t-HfO₂(001) on cubic MnS(100) / ML-r2SCAN+rVV10 (remark: this method failed a lab check) / ideal work of separation (W_sep) 1.16 J/m^2
hexagonal YSi₂(112̄0) on fcc Cu(100), coincidence cell 3 / ML-r2SCAN+rVV10 (remark: this method failed a lab check) / ideal work of separation (W_sep) 2.43 J/m^2
hexagonal V₂AlC(0001) on tetragonal CdGeAs₂(110) / ML-r2SCAN+rVV10 (remark: this method failed a lab check) / ideal work of separation (W_sep) 3.20 J/m^2
P63/mmc MoSe2(0001) on Fm-3m LiH(100) / ML-r2SCAN+rVV10 (remark: this method failed a lab check) / ideal work of separation (W_sep) 0.32 J/m^2
I4/m Nb5Se4(100) on Immm Li2PdO2(001) / ML-r2SCAN+rVV10 (remark: this method failed a lab check) / ideal work of separation (W_sep) 0.40 J/m^2
cubic SrTl(100) on tetragonal AlInP₂(100) [zincblende (110)] / ML-r2SCAN+rVV10 (remark: this method failed a lab check) / ideal work of separation (W_sep) 1.42 J/m^2
hexagonal WS₂(0001) on B1 MgO(100), coincidence cell 2 / ML-r2SCAN+rVV10 (remark: this method failed a lab check) / ideal work of separation (W_sep) 0.40 J/m^2
P63mc AlN(11-20) on I-4 ZnIn2Se4(001), fit 2 / ML-r2SCAN+rVV10 (remark: this method failed a lab check) / ideal work of separation (W_sep) 1.17 J/m^2